Approximate values from a learned model (not calculations)

With ML-r2SCAN with HSE06 band edges, we obtain for HfSi/AlGaN2 (000-1) (remark: this method failed a lab check) a φBn of 1.51 eV.

With ML-r2SCAN with HSE06 band edges, we obtain for V3Ir on AlGaAs2(001) (remark: this method failed a lab check) a φBn of 0.96 eV.

With ML-r2SCAN with HSE06 band edges, we obtain for HfRh3/AlN (10-10) (remark: this method failed a lab check) a φBn of 2.95 eV.

Calculations on TiNi on Si(001), with segregated Ca with ML-r2SCAN with HSE06 band edges (remark: this method failed a lab check) yield a φBn of 0.25 eV.

Calculations on Ba on β-Ga2O3(010) with ML-r2SCAN with HSE06 band edges (remark: this method failed a lab check) yield a φBn of 0.07 eV.

With ML-r2SCAN with HSE06 band edges, we obtain for VGe2/Si (111) (remark: this method failed a lab check) a φBn of 0.51 eV.

With ML-r2SCAN with HSE06 band edges, we obtain for V3Sn on 4H-SiC(0001) (remark: this method failed a lab check) a φBn of 0.88 eV.

Calculations on YIn on ZnO(0001) with ML-r2SCAN with HSE06 band edges (remark: this method failed a lab check) yield a φBn of -0.37 eV.

With ML-r2SCAN with HSE06 band edges, we obtain for Ti5Te4/Ga2AsP (001) (remark: this method failed a lab check) a φBn of 1.07 eV.

Calculations on Fe3Si/Si (111), with interfacial Ba with ML-r2SCAN with HSE06 band edges (remark: this method failed a lab check) yield a φBn of 0.27 eV.

Calculations on PtSn on In2AsP(110) with ML-r2SCAN with HSE06 band edges (remark: this method failed a lab check) yield a φBn of 0.02 eV.

Calculations on Ni3Ge on AlAs(001) with ML-r2SCAN with HSE06 band edges (remark: this method failed a lab check) yield a φBn of 0.89 eV.

With ML-r2SCAN with HSE06 band edges, we obtain for VPd3/Si (110) (remark: this method failed a lab check) a φBn of 0.63 eV.

Calculations on Y5Sn3 on InGaP2(110) with ML-r2SCAN with HSE06 band edges (remark: this method failed a lab check) yield a φBn of 0.72 eV.

With ML-r2SCAN with HSE06 band edges, we obtain for ZrCu5/AlGaN2 (000-1) (remark: this method failed a lab check) a φBn of 1.95 eV.

Calculations on Nb2AlC/GaAs (100) with ML-r2SCAN with HSE06 band edges (remark: this method failed a lab check) yield a φBn of 0.42 eV.